Estimated by a model fitted to DFT

| compound | symmetry | system | theory | remark | result |
|---|---|---|---|---|---|
| GaN | - | C$_{Ga}$–Ga$_{i}$ complex | estimated HSE | shallow levels aren't counted | E(2+/4+) - E$_{VBM}$ 0.95 eV |
| α-quartz SiO$_2$ | P3$_2$21, trigonal | F$_{O}$–Fe$_{Si}$ complex | estimated HSE | shallow levels aren't counted | E(0/+) - E$_{VBM}$ 0.8 eV |
| ZnGaInO$_4$ | P2/m, monoclinic | Al$_{Zn}$–Sn$_{Zn}$ complex, ordered alloy | ML-HSE | shallow levels aren't counted | E(2+/3+) - E$_{VBM}$ 2.73 eV |
| ordered Hf$_{0.5}$Zr$_{0.5}$O$_2$ | Pc, monoclinic | Fe$_{Hf}$–Mg$_{Zr}$ complex, ordered alloy | ML-estimated HSE | shallow levels aren't counted | E(0/+) - E$_{VBM}$ 0.72 eV |